We used a machine-learned model to estimate what the named method would give for every value below; these are not calculations or measurements. Some random noise has been added.

For a system consisting of Fe substituting for Mo in the first coordination shell of the S monovacancy in bulk 2H-MoS2 (remark: all defects neutral), the surrogate HSE06 binding energy is 1.9 eV.
The neutral-pair binding energy that surrogate HSE06 assigns to a pair of adjacent defects in zinc-blende AlAs comprising interstitial Ru and a single Re atom replacing Al is 1.0 eV.
Method: surrogate HSE06; property: defect-pair binding energy (all species neutral, positive for attraction); structure: Ru substituting for Zr and interstitial Ag in adjacent positions in the zircon, ZrSiO4 lattice; value: about 5.1 eV.
The entry for N on the F sublattice adjacent to one Bi atom in place of a host F atom in CaF2 records the surrogate HSE06 neutral binding energy (referenced to the two isolated neutral defects, positive if pairing is favoured) as about 4.1 eV.
As for the W_i defect next to an extra O atom between lattice sites in 4H-SiC, the binding energy (separated minus paired, all defects neutral) with surrogate HSE06 comes out at about 2.26 eV.
Turning to one S atom in an interstitial position directly beside an extra H atom between lattice sites in cuprite Cu2O, the surrogate HSE06 binding energy (cost of moving the two defects far apart, all species neutral) amounts to 2.2 eV.
The surrogate HSE06 value of the pairing energy (isolated neutral defects minus neutral pair, positive if bound) for a complex of Y occupying one Sc site and the S_O substitutional defect at nearest-neighbour separation in bixbyite Sc2O3 is about 1.1 eV.
Result for Ni occupying one La site directly beside Si substituting for O in La2O3 (P-3m1), surrogate HSE06 level, neutral binding energy (referenced to the two isolated neutral defects, positive if pairing is favoured): about 3.36 eV.
